Read every value below as a machine-learned estimate of what the stated method would give, not as a calculation or measurement. Some random noise has been added.

Note that the ML-estimated r²SCAN+rVV10 relaxed work of separation (impurity left on the energetically preferred surface) for the Cu (001)/WC-terminated ζ-Fe2N-structured W2C (110) interface with B at a coverage of 2/3 ML (remark: this method has passed no lab check, and failed one on pairs that react) is 3.0 J m-2.
The table lists the ML-estimated DFT-HSE06 pairing energy for neutral defects (isolated defects minus complex) for a complex of a substitutional Fe impurity and interstitial C in germanium (Ge) as about 2.1 eV.
Modelling interstitial Mn next to interstitial Sc in zinc-blende SiGe (F-43m, an ordered alloy) with ML-estimated DFT-HSE06, one finds that the pairing energy (isolated defects minus complex) for neutral pair from neutral constituents is about 1.0 eV.
The E_bind (neutral pair from neutral constituents, positive = bound) that ML-estimated DFT-HSE06 assigns to As on Ge's site next to interstitial N in diamond-cubic Ge (Fd-3m) is about 0.96 eV.
In the case of the W (110)/wurtzite-structured ZnO (10-10) stack with N at a dose of 6.0e14 cm^-2 between the layers (remark: this method failed a lab check: a work of adhesion's change between two substrates), the work of separation from ML-estimated r²SCAN+rVV10 is 1.70 J m-2.
Using ML-estimated DFT-HSE06, we find that the E$_{bind}$ (neutral defects, energy cost of separating the pair) for the sodium–tungsten complex (Na$_{\mathrm{Ge}}$–W$_{\mathrm{Ge}}$) in zinc-blende SiGe (ordered mixed crystal) is about 1.3 eV.
Our ML-estimated DFT-HSE06 estimate of the pairing energy (isolated neutral defects minus neutral pair, positive if bound) for the Ag_W substitutional defect as a nearest neighbour of the S vacancy in single-layer WS2 is 2.2 eV.
At the ML-estimated DFT-HSE06 level, the pairing energy for neutral pair from neutral constituents (positive if bound) for a defect pair of substitutional bromine on the oxygen site and a hydrogen interstitial defect (Br_O–H_i) in rhombohedral perovskite AlLaO3 is -0.3 eV.
The ML-estimated DFT-HSE06 number for the association energy for neutral defects (energy released on pairing) of the In(Ge)–Pd(Si) pair in zincblende Si0.5Ge0.5 (F-43m, cubic, alloy in an ordered configuration) is about 0.5 eV.
Method: ML-estimated DFT-r2SCAN; property: relaxed adhesion energy (work per area to split the interface, minimized over which surface keeps the impurity); structure: Fe2P-structured Pd2Si (0001) covered first with O at a coverage of 1.00 ML and then with Tl (0001) (remark: not checked against measurements); value: 0.8 J m-2.
For the complex formed by a substitutional hydrogen impurity at the nitrogen site and a substitutional silicon impurity at the boron site in h-BN, we find the ML-estimated DFT-HSE06 binding energy (positive if they attract) (between neutral defects) to be about 5.70 eV.
The ML-estimated r²SCAN+rVV10 number for the relaxed adhesion energy (work per area to split the interface, minimized over which surface keeps the impurity) of an overlayer of Sb (0001) on C-terminated ζ-Fe2N-structured W2C (110) with a sheet density of 7.5e14 S atoms per cm² at the buried interface (remark: this method has passed no lab check, and failed one on pairs that react) is about 0.3 J m-2.
